Approximate values: calculated results with some random noise added.

Entry for Al-vacancy-assisted migration of Al-site Mg in aluminum arsenide (AlAs) (F$\bar{4}$3m, zinc-blende, 4- charge state) (remark: The guest and the vacancy have formal charges of one sign, so they may repel, and be kept together only by the definition; In r2SCAN a form with the empty site further from the guest, or the host further rearranged, lies up to 0.3 eV below the lowest compact form; The r2SCAN search in 216 sites also met a path whose top is at only about 1.5 eV): approximate DFT (r2SCAN) three-dimensional migration energy = about 1.71 eV.
The migration barrier along [0 0 1] for Zn migration by the interstitial mechanism in SnO2 (P42/mnm, rutile, charge +2) (remark: The lowest form's or the saddle's largest moves, in the smaller cell and then in HSE06, add up to over 0.8 Å, so HSE06's value is less sure), according to approximate DFT (r2SCAN), is about 0.16 eV.
This section concerns Br$_\text{i}$ diffusion in titanium dioxide (TiO$_{2}$) (P4$_{2}$/mnm, rutile, 1+ charge state), whose three-dimensional migration energy in approximate DFT (r2SCAN) is about 1.2 eV.
For the migration barrier along [0 0 1] for Hf-vacancy-assisted migration of Hf-site La in hafnia (HfO$_{2}$) (P2$_{1}$/c, monoclinic, 5- charge state), the approximate DFT (r2SCAN) value is about 3.10 eV.
The table lists the approximate hybrid DFT (HSE06) three-dimensional migration energy for In-vacancy-assisted migration of In-site Ti in indium phosphide (InP) (F$\bar{4}$3m, zinc-blende, 2- charge state) as 1.77 eV.
With exchange and correlation described by approximate DFT (r2SCAN), the three-dimensional migration energy for Cl migration by the interstitial mechanism in GaN (P63mc, wurtzite, charge +1) is 0.65 eV.
In the case of Ni$_\text{i}$ diffusion in gallium(III) oxide (Ga$_{2}$O$_{3}$) (C2/m, β-phase, 1+ charge state, unpaired electrons: 1), the migration barrier along [0 1 0] from approximate DFT (r2SCAN) is about 0.1 eV.
Approximate hybrid DFT (HSE06) predicts the three-dimensional migration energy for Al$_\text{i}$ diffusion in gallium phosphide (GaP) (F$\bar{4}$3m, zinc-blende, 1+ charge state) to be about 1.16 eV.
The approximate hybrid DFT (HSE06) number for the migration barrier along [0 0 1] of interstitial vanadium diffusion in germania (GeO$_{2}$) (P4$_{2}$/mnm, rutile, 3+ charge state, unpaired electrons: 2) is about 1.2 eV.
The three-dimensional migration energy obtained with approximate DFT (r2SCAN) for Fe$_\text{i}$ diffusion in boron nitride (BN) (F$\bar{4}$3m, zinc-blende, neutral charge state, unpaired electrons: 2) is about 1.10 eV.
Property: three-dimensional migration energy; system: Ni$_\text{i}$ diffusion in zinc sulphide (ZnS) (F$\bar{4}$3m, zinc-blende, 1+ charge state, unpaired electrons: 1) (remark: The lowest form's or the saddle's largest moves, in the smaller cell and then in HSE06, add up to over 0.8 Å, so HSE06's value is less sure); approximate DFT (r2SCAN) value: 0.47 eV.
We report the approximate DFT (r2SCAN) three-dimensional migration energy for S$_\text{i}$ diffusion in YAG (Y$_{3}$Al$_{5}$O$_{12}$) (Ia$\bar{3}$d, garnet, 2+ charge state) as 1.5 eV.
The approximate DFT (r2SCAN) data give the migration barrier along [0 1 0] for As$_\text{i}$ diffusion in gallium(III) oxide (Ga$_{2}$O$_{3}$) (C2/m, β-phase, 3+ charge state) as 0.9 eV.
